Estimates for ideal, clean interfaces

compound, functional, remark, ideal work of separation [J/m2]
Pm-3m ScPt3(110) on F-43m GaP(100), estimated r²SCAN+rVV10, this method failed a lab check: work of separation, 3.6
cubic Ta(100) on a cubic La2Sn2O7(100) substrate, estimated r²SCAN+rVV10, this method failed a lab check: work of separation, 3.4
orthorhombic CuSe2(001) on a tetragonal V5Si3(110) substrate, estimated r²SCAN+rVV10, -, 3.5
P63/mcm Ta5N6(10-10) on P21212 Pd7Se4(100), estimated r²SCAN+rVV10, -, 3.1
tetragonal W5Si3(110) on a cubic Ag(100) substrate, estimated r²SCAN+rVV10, -, 2.7
rhombohedral MoS2(0001) on a cubic Ge(100) substrate, estimated r²SCAN+rVV10, -, 0.4
hexagonal ZrNi3(0001) on a tetragonal MoSi2(001) substrate, estimated r²SCAN+rVV10, -, 4.2
hexagonal Os(0001) on a cubic BeTe(111)B substrate, estimated r²SCAN+rVV10, this method failed a lab check: work of separation, 1.7
P21/c MoO2(010) on P-3m1 SrMg2Sb2(0001), estimated r²SCAN+rVV10, this method failed a lab check: work of separation, 1.1
cubic ZrN(100) on a cubic Cu3Au(111) substrate, estimated r²SCAN+rVV10, -, 2.3
P-4m2 InGaAs2(001) [zincblende (100)] on I41/a BaWO4(001), estimated r²SCAN+rVV10, -, 0.7
hexagonal YSi2(11-20) on a tetragonal LuVO4(100) substrate, estimated r²SCAN+rVV10, this method failed a lab check: work of separation, 0.6
tetragonal TiAl3(101) on a monoclinic NbSb2(20-1) substrate, estimated r²SCAN+rVV10, -, 2.4
R-3m Ti8C5(01-12) on I-42d CuAlTe2(110), estimated r²SCAN+rVV10, this method failed a lab check: work of separation, 1.8
C2/c Ba2ZnO3(001) on Fm-3m GeTe(100), estimated r²SCAN+rVV10, -, 1
tetragonal Mo5Si3(110) on a cubic MgCu2(110) substrate, estimated r²SCAN+rVV10, -, 3.5